Estimated by a model fitted to DFT

Al2O3, Mg on interstitial sites in charge state 0, θ-phase
functional: ML-estimated r2SCAN
rate-limiting migration barrier: 0.53 eV